# A fitted model's guesses for known or invented materials

We ran ML-r2SCAN+rVV10 with HSE06 band edges on monolayer ZrS3 supported on AuIn2(111) (remark: this method failed a lab check) and found that its electron barrier is 0.1 eV.

When monolayer MoSSe (Se side down) supported on TiS2 is calculated with ML-r2SCAN+rVV10 with HSE06 band edges (remark: this method failed a lab check), the electron barrier is 1.8 eV.